Estimated by a model fitted to DFT

## BaTiF6(11-20) covered by ZrN(100)
ML-predicted r²SCAN+rVV10 results
remark: this method failed a lab check: work of separation
work of interfacial separation: 1.29 J m-2